ML estimates for possibly hypothetical materials (not first-principles results)

| compound | method | remark | unrelaxed work of separation [J/m²] |
|---|---|---|---|
| a-ZrO2 with a crystalline NbTiC2 metal gate, with 4.5 interfacial O atoms per nm² | ML-r2SCAN | a learned potential made the glass | 3.8 |
| a-Al2O3 with a Zn3La metal gate | ML-r2SCAN | a learned potential made the glass | 2.0 |
| a-ZrO2 with a LaSn metal gate | ML-r2SCAN | a learned potential made the glass | 2.8 |
| a-ZrO2 with a crystalline Ti3HfC4 metal gate | ML-r2SCAN | a learned potential made the glass | 2.0 |